Estimates for ideal, clean interfaces

With ML-r2SCAN+rVV10, we obtain for CuAlSe2(110) with a TaSi2(10-10) overlayer (remark: this method failed a lab check: work of separation) an interfacial work of separation of 1.4 J/m2.

With ML-r2SCAN+rVV10, we obtain for KHoS2(0001) with a ScPt3(110) overlayer (remark: this method failed a lab check: work of separation) an interfacial work of separation of 0.5 J/m2.

Calculations on P63/mmc CuAlO2(10-10) on Pa-3 FeS2(100) with ML-r2SCAN+rVV10 yield an interfacial work of separation of 0.45 J/m2.

Calculations on BaAl2O4(0001) with a BaTe3(100) overlayer with ML-r2SCAN+rVV10 yield an interfacial work of separation of 0.41 J/m2.

With ML-r2SCAN+rVV10, we obtain for K(110) with a Cr(100) overlayer an interfacial work of separation of 0.71 J/m2.

With ML-r2SCAN+rVV10, we obtain for Sb2S3(100) with a GdScO3(001) overlayer an interfacial work of separation of 0.6 J/m2.

With ML-r2SCAN+rVV10, we obtain for Bi2Te3(0001) with an IrO2(100) overlayer (remark: this method failed a lab check: work of separation) an interfacial work of separation of 0.46 J/m2.

Calculations on SrMg(100) with a HfMo2(100) overlayer with ML-r2SCAN+rVV10 yield an interfacial work of separation of 2.85 J/m2.

Calculations on BaF2(111) with an AlB2(0001) overlayer with ML-r2SCAN+rVV10 (remark: this method failed a lab check: work of separation) yield an interfacial work of separation of 0.64 J/m2.

Calculations on Ti3AlC(100) with a V2GaC(0001) overlayer with ML-r2SCAN+rVV10 yield an interfacial work of separation of 4.64 J/m2.

Calculations on AgLaOS(102) with a SrHCl(001) overlayer with ML-r2SCAN+rVV10 yield an interfacial work of separation of 0.67 J/m2.

Calculations on Cu2HgSiS4(010) with a BaSiF6(11-20) overlayer with ML-r2SCAN+rVV10 yield an interfacial work of separation of 0.24 J/m2.

Calculations on PtSn(10-10) with a hexagonal NbN(10-12) overlayer with ML-r2SCAN+rVV10 yield an interfacial work of separation of 2.91 J/m2.

With ML-r2SCAN+rVV10, we obtain for Ga(010) on Hf-ended HfB2(0001) (aluminium diboride structure) (remark: this method has passed no lab check, and failed one on pairs that react) an interfacial work of separation of 3.68 J/m2.

With ML-r2SCAN+rVV10, we obtain for MgPSe3(0001) with a Zr3Te(101) overlayer (remark: this method failed a lab check: work of separation) an interfacial work of separation of 1.68 J/m2.

Calculations on Pbam Ru5Si3(010) on Fm-3m HfN(100) with ML-r2SCAN+rVV10 yield an interfacial work of separation of 3.4 J/m2.

With ML-r2SCAN+rVV10, we obtain for Rb2S(111) with an AlInN2(010) [wurtzite (10-10)] overlayer an interfacial work of separation of 0.74 J/m2.

Calculations on As2Se3(010) with a Cu(111) overlayer with ML-r2SCAN+rVV10 (remark: this method failed a lab check: work of separation) yield an interfacial work of separation of 0.9 J/m2.

With ML-r2SCAN+rVV10, we obtain for BaO(100) with a CrB4(100) overlayer (remark: this method failed a lab check: work of separation) an interfacial work of separation of 2.14 J/m2.

With ML-r2SCAN+rVV10, we obtain for SrMoO4(101) with a MnAl(001) overlayer (remark: this method failed a lab check: work of separation) an interfacial work of separation of 0.73 J/m2.

With ML-r2SCAN+rVV10, we obtain for Co2AlSi2(11-20) with a Ti5Al2C3(0001) overlayer an interfacial work of separation of 4.27 J/m2.

Calculations on monoclinic ZrO2(110) with a hexagonal Co(0001) overlayer with ML-r2SCAN+rVV10 (remark: this method failed a lab check: work of separation) yield an interfacial work of separation of 1.28 J/m2.

With ML-r2SCAN+rVV10, we obtain for NdCd(110) with a Pd(111) overlayer an interfacial work of separation of 3.75 J/m2.

With ML-r2SCAN+rVV10, we obtain for LiF(100) with a MgB2(10-11) overlayer (remark: this method failed a lab check: work of separation) an interfacial work of separation of 0.57 J/m2.